| Crystal | Symmetry | System | Theory | Remark | Result |
|---|---|---|---|---|---|
| (010) monoclinic ordered CdSe0.5S0.5 surface | Cm, no. 8 | - | ML-r2SCAN | - | ionization energy 6.12 eV |
| Si0.71875Ge0.28125/AlP grown on Ge(110) | - | - | ML-HSE06 + spin-orbit coupling | this method failed a lab check | conduction band lineup (AlP measured from Si0.71875Ge0.28125) 0.01 eV |
| amorphous (BaO)0.8(SiO2)0.2 | - | - | ML-r2SCAN with HSE06's shift | a learned potential made the glass; this method failed a lab check | predicted Tauc bandgap Eg 4.20 eV |
| (001) monoclinic NaFe7OF15 surface | P2/m, no. 10 | - | ML-r2SCAN+U | - | surface energy per unit area 0.52 J m-2 |
| orthorhombic cesium sodium scandium phosphide (Cs2NaScP2) | Cmc2_1, no. 36 | (021) slab, from the bulk band edges | ML-HSE06 | - | ionization energy 2.39 eV |
| tetragonal calcium copper sulfide (CaCuS2) | I-42d, no. 122 | (101) slab, from the bulk band edges | ML-r2SCAN | - | ionization energy 4.87 eV |
| Sr2Ca2Sb2S | I4/mmm | - | ML-r2SCAN | - | ε_inf 8.1 |
| VPd3 on AlGaSb2(001) | - | - | ML-r2SCAN with HSE06 band edges | this method failed a lab check | Schottky barrier to the conduction band 0.54 eV |
| MgBe2Ge2O7 | Pmn21 | Al on Be's site | ML-HSE06 | further charges may be stable | (+/0) charge transition level above the VBM 4.95 eV |
| (001) orthorhombic LiGeB6 surface | Cmce, no. 64 | - | ML-r2SCAN | - | ionization energy 4.59 eV |
| tetragonal intermetallic TiRhPtZn | I-4m2, no. 119 | - | ML-r2SCAN | - | intrinsic resistivity at 300 K 11.0 micro-ohm cm |
| amorphous Si72P16Al12 oxide | - | - | ML-r2SCAN+rVV10 | a learned potential made the glass | gravimetric density 2.28 g/cm^3 |
| LiCoPO4 | Pnma | - | ML-r2SCAN+U | - | effective mass of holes 6.2 m₀ |
| cubic Cr(110) on orthorhombic NiSb2(010) | - | - | ML-r2SCAN+rVV10 | this method failed a lab check | work of separation 2.54 J m-2 |
| CdS0.625Se0.375/Ge0.90625Sn0.09375 grown on Si(110) | - | - | ML-HSE06 + spin-orbit coupling | this method failed a lab check | conduction band lineup (Ge0.90625Sn0.09375 measured from CdS0.625Se0.375) 0.27 eV |
| monoclinic rubidium plutonium bromide (RbPuBr5) | C2/c, no. 15 | - | ML-r2SCAN+rVV10 | - | effective mass of holes 4.2 m₀ |
| cubic Ni(100)/orthorhombic SnWO4(010) stack | - | - | ML-r2SCAN+rVV10 with HSE06 band edges | this method failed a lab check | Schottky barrier to the conduction band 0.28 eV |
| tetragonal Sc11Ga3NiPt4Rh3 | P4_2/mmc, no. 131 | - | ML-r2SCAN | - | free-carrier plasma frequency 3.70 eV |
| orthorhombic MgCd2Pb2SeS4 | Imm2, no. 44 | Se vacancy (V(Se)) | ML-r2SCAN with HSE06 band edges | further charges may be stable | (+/0) charge transition level above the VBM 0.98 eV |
| MgTi4Nb5 | P4/mmm | - | ML-r2SCAN | - | free-carrier plasma frequency 3.82 eV |
| fcc copper | - | isolated P solute atom | ML-r2SCAN | - | impurity solution energy relative to its pure element 0.19 eV |
| Rb2CoSiO4 | Pca21 | - | ML-r2SCAN+U | - | effective mass of holes 20.7 m₀ |
| LiSnCSeO | Fmm2 | (311) surface | ML-r2SCAN | - | ionization energy 4.90 eV |
| rhombohedral Sr8AsP3Cl4 | R-3m, no. 166 | - | ML-HSE06 | - | predicted Eg 2.06 eV |
| BaPtGe3 | I4mm | neutral Ba vacancy, Ba-rich | ML-r2SCAN+rVV10 | - | defect formation energy 4.06 eV |
| S | P-1 | Cr on S's site, in the growth that favours it most | ML-r2SCAN+rVV10 with HSE06 band edges | further charges may be stable | midgap formation energy 3.10 eV |
| rhombohedral BaGeF6(11-20) covered by orthorhombic RuP2(010) | - | - | ML-r2SCAN+rVV10 with HSE06 band edges | - | valence band lineup (RuP2 measured from BaGeF6) 4.95 eV |
| rhombohedral Na2Li4VSbS8 | R-3m, no. 166 | - | ML-r2SCAN+rVV10 | - | electron band mass 1.26 m₀ |
| tetragonal Cu5Zn9BeAl5Te20 | I-4, no. 82 | - | ML-r2SCAN+rVV10 | - | E_form -0.45 eV/atom |
| triclinic rhodium gold barium arsenide (Rh4AuBaAs2) | P1, no. 1 | - | ML-r2SCAN+rVV10 | - | bulk modulus 120 GPa |
| Cs4Ga3BTe8 | Cc | - | ML-HSE06 | - | predicted Eg 2.11 eV |
| tetragonal ReO(AsO4) | P4/n, no. 85 | (001) slab | ML-r2SCAN | - | ionization energy 7.52 eV |